Surrogate-model predictions

Within estimated r2SCAN+rVV10, the AlSb(110)/Xe(111) interface is found to have a work of separation of 0.15 J/m². the Pd2Ge(11-21)/VTc(111) interface was studied in estimated r2SCAN+rVV10, where its work of separation equals 3.83 J/m². R3m BaTiO3(11-20) on Fm-3m NaBr(100) was studied in estimated r2SCAN+rVV10, where its work of separation equals 0.42 J/m². Within estimated r2SCAN+rVV10, the Pd2B(110)/Cu(110) interface is found to have a work of separation of 3.16 J/m². the RbO(001)/Rb2SnCl6(110) interface was studied in estimated r2SCAN+rVV10, where its work of separation equals 0.27 J/m². Within estimated r2SCAN+rVV10, the Nb3B4(001)/Mo5Si3(100) interface is found to have a work of separation of 4.63 J/m². the In6WO12(0001)/TlBiTe2(01-12) interface was studied in estimated r2SCAN+rVV10, where its work of separation equals 0.58 J/m². Within estimated r2SCAN+rVV10, the δ-NbN(100)/RuO2(100) interface is found to have a work of separation of 3.38 J/m².